ML estimates for known or invented materials (not simulated directly).

ScNiAuGe2 (space group I-4m2) / ML-DFT (r2SCAN) / Debye velocity: 2.12 km/s